Surrogate-model predictions for materials that may not exist (not calculations)

We ran ML-r2SCAN+rVV10 on ZrO2-doped SrO glass (20 mol% ZrO2) (remark: a learned potential made the glass) and found that its Young modulus is 61 GPa.
When Sb48As32Si20 glass is calculated with ML-r2SCAN+rVV10 (remark: a learned potential made the glass), the Young modulus is 35.9 GPa.
We ran ML-r2SCAN+rVV10 on MgO-doped HfO2 glass (15 mol% MgO) (remark: a learned potential made the glass) and found that its Young modulus is 150 GPa.
When As32Te24Sb23Ge21 glass is calculated with ML-r2SCAN+rVV10 (remark: a learned potential made the glass), the Young modulus is 30.6 GPa.
We ran ML-r2SCAN+rVV10 on Sn0.58Ga0.24In0.18O1.79 glass (remark: a learned potential made the glass) and found that its Young modulus is 126 GPa.
When non-crystalline Ni47W36B17 is calculated with ML-r2SCAN (remark: a learned potential made the glass; the modulus is about 15% above a fully relaxed glass's), the Young modulus is 193 GPa.
We ran ML-r2SCAN+rVV10 on amorphous Hf78Ti18Si4 oxynitride with 44% N (remark: a learned potential made the glass) and found that its Young modulus is 163 GPa.
When amorphous W81Hf19 oxide is calculated with ML-r2SCAN+rVV10 (remark: a learned potential made the glass), the Young modulus is 42.9 GPa.
We ran ML-r2SCAN+rVV10 on BaO/B2O3-doped SiO2 glass (12.4 mol% BaO and 3.1 mol% B2O3) (remark: a learned potential made the glass) and found that its Young modulus is 55 GPa.
We ran ML-r2SCAN+rVV10 on Nb2O5-SiO2-BaO glass (41.1 mol% SiO2 and 17 mol% BaO, balance Nb2O5) (remark: a learned potential made the glass) and found that its Young modulus is 59 GPa.
When As28Te26Ge24Se22 glass is calculated with ML-r2SCAN+rVV10 (remark: a learned potential made the glass), the Young modulus is 22.2 GPa.
We ran ML-r2SCAN+rVV10 on amorphous C48Si19H23Ta10 at 2.695 g/cm³ (remark: a learned potential made the glass) and found that its Young modulus is 258 GPa.